Machine-learning estimates, not calculations

compound, case, method, migration barrier [eV]
3C-carborundum, "phosphorus hopping between interstitial positions, singly positive", ML-estimated r²SCAN, 1.94